Rough figures, taken from calculations and perturbed at random

With approximate hybrid DFT (HSE06), we obtain for Ga_Hf-N_O in HfZrO4 [Pc] (ordered alloy) (remark: Ga_Hf–N_O(-4) can rearrange into a lower defect; some electrons of Ga_Hf–N_O(-4) may be the host's own; the host may rearrange around Ga_Hf–N_O(-4)) a (2−/4−) charge transition level below the CBM of -0.26 eV.